Estimates for ideal, clean interfaces

| Compound | Functional | Remark | Work of separation [J/m²] |
|---|---|---|---|
| Pm-3m PdCu3(110) on Fd-3m Gd2Ti2O7(110) | surrogate r2SCAN+rVV10 | this method failed a lab check: work of separation | 1.15 |